Neural-network predictions for known or invented materials (not simulated directly):

We ran ML-r2SCAN+rVV10 on a TcAsP(331) slab [Fm-3m] and found that its surface energy is 1.4 J/m².

We ran ML-DFT-r2SCAN on VNi6Zn5 [Cmmm] and found that its bulk modulus is 177 GPa.

We ran an ML model of a dielectric-dependent hybrid + SOC on Ca0.5Pb0.5TiO3/AgTaO3 on La0.5Bi0.5Al0.75Sc0.25O3(001) (remark: this method failed a lab check) and found that its electron barrier from the first layer into the second is 0.1 eV.

When S25Sb12Si9Te54 glass is calculated with ML-r2SCAN with HSE06's shift (remark: a learned potential made the glass; this method failed a lab check), the predicted Tauc gap is 0.8 eV.

When an Al2V3B8Mo3(10-1) slab [P1] is calculated with ML-DFT-r2SCAN, the work function is 4.4 eV.

We ran ML-DFT-r2SCAN on glassy Co70Mo9Ti21 (remark: a learned potential made the glass) and found that its density is 8.1 g/cm³.

When BaAg2As2 [I4/mmm] is calculated with ML-DFT-r2SCAN, the shear modulus is 23 GPa.

We ran ML-r2SCAN+rVV10 with HSE06 band edges on hexagonal Zr5Si3 (10-10) on a tetragonal HfSiO4 (100) substrate, coincidence cell 4 (remark: this method failed a lab check) and found that its electron barrier is 1.9 eV.

When the Co (0001)/BeAl2O4 (101) interface is calculated with ML-r2SCAN+rVV10 with HSE06 band edges, the electron barrier is 4.6 eV.

We ran ML-r2SCAN+rVV10 with HSE06 band edges on a Br-for-Te substitution in ordered Mg0.75Zn0.25Te [P-43m] (remark: further charges may be stable) and found that its transition level above valence band (+1/0) is 2.7 eV.

We ran ML-r2SCAN+rVV10 on ZnTiF6·6H2O [R-3] and found that its formation energy is -1.7 eV per atom.

We ran ML-DFT-HSE06 on BaLaPdO6 [P312] and found that its predicted band gap is 0.6 eV.

We ran ML-DFT-HSE06 on Ga2Al2SbAs3 [P212121] and found that its predicted band gap is 1.6 eV.

When glassy B21Fe73Nb6 is calculated with ML-DFT-r2SCAN (remark: a learned potential made the glass), the formation energy is 0.0 eV/atom.

When hexagonal TiSe (10-10) on an orthorhombic ScAlO3 (110) substrate, coincidence cell 2 is calculated with ML-r2SCAN+rVV10 with HSE06 band edges (remark: this method failed a lab check), the electron barrier is 2.2 eV.

When a Pt11TiSi24(021) slab [C2] is calculated with ML-DFT-r2SCAN, the surface energy is 1.3 J/m².